crystal; space group; method; remark; result
orthorhombic ThFe6Ga6; Immm, no. 71; ML-PBEsol; -; bulk modulus 148 GPa
orthorhombic GeTeSe; Pbcn, no. 60; an ML model of an optimally tuned hybrid with spin-orbit coupling; -; estimated band gap 1.2 eV
rhombohedral NiCu6O12; R-3, no. 148; ML-r2SCAN; -; estimated band gap 0.0 eV
trigonal ZnGa3Si2Ir4; P-3m1, no. 164; ML-r2SCAN, from the Fermi surface; -; mean plasma frequency 5.4 eV
monoclinic Al2CdAs2S; P2_1/m, no. 11; ML-r2SCAN+rVV10; -; formation energy -0.6 eV/atom
melt-quenched amorphous Fe0.78P0.17Nb0.05; -; ML-r2SCAN; a learned potential made the glass; density 7.3 g/cm³
rhombohedral Y3InO6; R-3, no. 148; ML-r2SCAN; -; static dielectric constant 12
BL TiCl3 (SG #151); -; ML-r2SCAN+rVV10; this method failed a lab check; work of separation 0.19 J/m²